ML estimates for materials that may not exist (not first-principles results):

Within ML-r2SCAN, a (100)-oriented Mg2CdTe3 surface (No. 44) is found to have an ionization potential of 6.02 eV.
Within ML-HSE06 with spin–orbit coupling, the ZnSe1−xTex (x = 0.9375)/In0.6875Al0.3125Sb0.5P0.5 heterojunction (substrate: InP(001)) (remark: this method failed a lab check) is found to have a VBM of ZnSe0.0625Te0.9375 relative to In0.6875Al0.3125Sb0.5P0.5 of -0.17 eV.
Within ML-r2SCAN, Rb3KTl2F6 (No. 12) is found to have a K_0 of 28.5 GPa.
Na3LiMg2F8 (No. 4) was studied in ML-HSE06, where its estimated E_gap equals 9.26 eV.
a (011)-oriented Ca6La2As5P surface (No. 14) (from the bulk band edges) was studied in ML-r2SCAN, where its ionization potential equals 3.38 eV.
Na2HgPdF6 (Fm-3m) was studied in ML-r2SCAN, quasi-harmonic to first order, where its r2SCAN-calculated average linear thermal expansivity at T = 300 K equals 19.0 10⁻⁶/K.
Within ML-r2SCAN with HSE06 band edges, the 3C-SiC (100)/VAu2 interface (remark: this method failed a lab check) is found to have a barrier height Φ_Bn of 0.42 eV.
the In0.5Al0.5As0.9375Sb0.0625/InxAl1−xP (x = 0.875) heterojunction (substrate: GaSb(001)) was studied in ML-HSE06 with spin–orbit coupling (remark: this method failed a lab check), where its CBM of In0.875Al0.125P relative to In0.5Al0.5As0.9375Sb0.0625 equals 0.02 eV.